the amorphous Sc0.7Al0.3O1.5/Ge interface was studied in ML-r2SCAN with hybrid band edges (remark: a learned potential made the glass; this method failed a lab check), where its conduction band offset (barrier for electrons) equals 2.83 eV. Within ML-r2SCAN with hybrid band edges, the amorphous Sc0.8Ba0.2O1.02N0.25/4H-SiC interface (remark: a learned potential made the glass; this method failed a lab check) is found to have a conduction band offset (barrier for electrons) of 0.33 eV. amorphous Fe0.7Hf0.3O1.65 on Si was studied in ML-r2SCAN with hybrid band edges (remark: a learned potential made the glass; this method failed a lab check), where its conduction band offset (barrier for electrons) equals 0.72 eV. Within ML-r2SCAN with hybrid band edges, amorphous Sc0.8Hf0.2O1.6 on monolayer WSe2 (remark: a learned potential made the glass; this method failed a lab check) is found to have a conduction band offset (barrier for electrons) of 1.94 eV. the amorphous NbO2.14N0.24/4H-SiC interface was studied in ML-r2SCAN with hybrid band edges (remark: a learned potential made the glass; this method failed a lab check), where its conduction band offset (barrier for electrons) equals -0.39 eV. the amorphous Al0.6Ta0.4O1.38N0.35/ML MoS2 interface was studied in ML-r2SCAN with hybrid band edges (remark: a learned potential made the glass; this method failed a lab check), where its conduction band offset (barrier for electrons) equals 1.37 eV. Within ML-r2SCAN with hybrid band edges, the amorphous Ti0.5Y0.5O1.27N0.32/GaSb interface (remark: a learned potential made the glass; this method failed a lab check) is found to have a conduction band offset (barrier for electrons) of 1.28 eV. Within ML-r2SCAN with hybrid band edges, the amorphous Nb0.9Ta0.1O2.05/4H-SiC interface (remark: a learned potential made the glass; this method failed a lab check) is found to have a conduction band offset (barrier for electrons) of -0.28 eV.